Estimated by a model fitted to DFT

rhombohedral LAO (R-3c), F dopant on an O site complexed with an As dopant on a La site
functional: ML-predicted HSE06
E_b (As_La (q = -2) + F_O (q = +1) → (As_La–F_O) (q = -1), positive means attraction): 0.64 eV

theta-aluminum oxide (C2/m), Re dopant on an Al site complexed with a Cu dopant on an Al site
functional: ML-estimated HSE06
E_b (neutral defects, positive means attraction): 3.69 eV

wurtzite aluminum nitride, Fe in an interstitial position complexed with an O dopant on a N site
functional: ML-estimated HSE06
E_b (O_N (q = +1) + Fe_i (q = +2) → (O_N–Fe_i) (q = +3), positive means attraction): -1.48 eV

ordered Hf0.5Zr0.5O2 (Pc), F in an interstitial position complexed with a Mn dopant on a Hf site, atomically ordered alloy
functional: surrogate HSE06
E_b (Mn_Hf (q = -1) + F_i (q = -1) → (Mn_Hf–F_i) (q = -2), positive means attraction): 0.15 eV

β-Ga2O3 (C2/m), C on Ga's site next to interstitial K
functional: ML-predicted HSE06
E_b (C_Ga (q = +1) + K_i (q = +1) → (C_Ga–K_i) (q = +2), positive means attraction): 0.25 eV

beta-silicon nitride, Zr dopant on a Si site complexed with an O dopant on a N site
functional: surrogate HSE06
E_b (O_N (q = +1) + Zr_Si (q = 0) → (O_N–Zr_Si) (q = +1), positive means attraction): 0.71 eV

monoclinic hafnia (P21/c), Ni in an interstitial position complexed with a La dopant on a Hf site
functional: estimated HSE06
E_b (La_Hf (q = -1) + Ni_i (q = -1) → (La_Hf–Ni_i) (q = -2), positive means attraction): 0.21 eV

cuprite (copper(I) oxide), W dopant on a Cu site complexed with a C dopant on a Cu site
functional: estimated HSE06
E_b (C_Cu (q = 0) + W_Cu (q = +1) → (C_Cu–W_Cu) (q = +1), positive means attraction): 0.43 eV

cubic yttria, interstitial O complexed with a Te dopant on an O site
functional: estimated HSE06
E_b (Te_O (q = +2) + O_i (q = 0) → (Te_O–O_i) (q = +2), positive means attraction): 2.92 eV

zinc-blende SiGe (F-43m), C on Ge's site next to O on Ge's site, an ordered alloy
functional: estimated HSE06
E_b (C_Ge (q = 0) + O_Ge (q = 0) → (C_Ge–O_Ge) (q = 0), positive means attraction): 0.5 eV

4H-silicon carbide (P63mc), S dopant on a Si site complexed with a F dopant on a C site
functional: surrogate HSE06
E_b (neutral defects, positive means attraction): 2.89 eV

antiferrodistortive STO, Sc dopant on a Ti site complexed with an I dopant on an O site
functional: surrogate HSE06
E_b (I_O (q = +3) + Sc_Ti (q = -1) + h⁺ → (I_O–Sc_Ti) (q = +3), positive means attraction): 0.47 eV